Hf2ZrTi6Ni3Pt12 [P-4m2] | ML-r²SCAN | second-order elastic constant C11: 303 GPa
Au8AlSn2 [C2/m] | ML-r²SCAN | second-order elastic constant C11: 134 GPa
cubic Br6 Cs2 Se1 [Fm-3m, cubic] | ML-r2SCAN+rVV10 | second-order elastic constant C11: 27 GPa
tetragonal As1 Ni5 Sn1 [P4/mmm, tetragonal] | ML-r²SCAN | second-order elastic constant C11: 245 GPa
trigonal Au2 Ca3 Mn2 P4 [P-3m1, trigonal] | ML-r²SCAN | second-order elastic constant C11: 146 GPa
tetragonal As1 Mg1 Pt6 [P4/mmm, tetragonal] | ML-r²SCAN | second-order elastic constant C11: 282 GPa
monoclinic ordered Mg2.625Zn0.375CuN [Pc, monoclinic] | ML-r2SCAN+rVV10 | second-order elastic constant C11: 155 GPa
Mg3O5F [Pmn21] | ML-r2SCAN+U | second-order elastic constant C11: 234 GPa
monoclinic C3 Mn2 Sc1 Ti1 [Cm, monoclinic] | ML-r²SCAN | second-order elastic constant C11: 301 GPa
monoclinic O11 P4 Sr1 [P2_1/c, monoclinic] | ML-r²SCAN | second-order elastic constant C11: 72 GPa
tetragonal Ag2 Ga4 La1 [I4/mmm, tetragonal] | ML-r²SCAN | second-order elastic constant C11: 127 GPa
orthorhombic Cd1 Na4 P2 [Pnc2, orthorhombic] | ML-r2SCAN+rVV10 | second-order elastic constant C11: 63 GPa
hexagonal Nb1 Ru1 Si1 [P-62m, hexagonal] | ML-r²SCAN | second-order elastic constant C11: 379 GPa
monoclinic C10H18O4Ru [P2_1/m, monoclinic] | ML-r2SCAN+rVV10 | second-order elastic constant C11: 25 GPa
trigonal Ca7 Cu3 H17 [P31c, trigonal] | ML-r²SCAN | second-order elastic constant C11: 91 GPa
tetragonal Ca1 Ga2 Pt4 [I4/mmm, tetragonal] | ML-r²SCAN | second-order elastic constant C11: 223 GPa
tetragonal Ca1 Sb4 Y2 [P-4m2, tetragonal] | ML-r2SCAN+rVV10 | second-order elastic constant C11: 115 GPa
tetragonal B20 C4 F20 Te4 [I-4m2, tetragonal] | ML-r2SCAN+rVV10 | second-order elastic constant C11: 127 GPa
trigonal Au1 In2 Pt1 [P-3m1, trigonal] | ML-r²SCAN | second-order elastic constant C11: 115 GPa
monoclinic F6 Mn2 Y1 [C2/m, monoclinic] | ML-r²SCAN | second-order elastic constant C11: 95 GPa
orthorhombic Ge2 Ni1 Y1 [Cmcm, orthorhombic] | ML-r²SCAN | second-order elastic constant C11: 160 GPa
monoclinic Ag3 Cr2 Sr2 [C2/m, monoclinic] | ML-r²SCAN | second-order elastic constant C11: 74 GPa
trigonal ordered Y2Si2.25Ge0.75Hg [P-3m1, trigonal] | ML-r²SCAN | second-order elastic constant C11: 148 GPa
triclinic C2H8Li2I10O3 [P-1, triclinic] | ML-r2SCAN+rVV10 | second-order elastic constant C11: 17 GPa
tetragonal Fe1 Ga4 Mn2 [I4/mmm, tetragonal] | ML-r²SCAN | second-order elastic constant C11: 161 GPa
orthorhombic Ge1 La1 N1 Ru2 [Cmcm, orthorhombic] | ML-r²SCAN | second-order elastic constant C11: 243 GPa
CaPd2Au [R-3m] | ML-r²SCAN | second-order elastic constant C11: 171 GPa
tetragonal Al1 Ir5 Mg4 [P4/mmm, tetragonal] | ML-r²SCAN | second-order elastic constant C11: 275 GPa
tetragonal Co4 Si7 Ta4 [I4/mmm, tetragonal] | ML-r²SCAN | second-order elastic constant C11: 436 GPa
tetragonal Co1 F1 O3 Sr2 [P4/nmm, tetragonal] | ML-r²SCAN | second-order elastic constant C11: 182 GPa
tetragonal Se5 Sn1 V3 Zr1 [P-4, tetragonal] | ML-r²SCAN | second-order elastic constant C11: 100 GPa
tetragonal Cu1 In3 P2 S2 [P-4m2, tetragonal] | ML-r²SCAN | second-order elastic constant C11: 120 GPa